According to ML-r²SCAN+U, NaFe(AsO4)(OH) (P-1) has a Curie-Weiss temperature θ_CW of -182 K.

At the ML-r²SCAN+U level, Cu3Sr(OH)6I2 (#166) shows a Curie-Weiss temperature θ_CW of -17 K.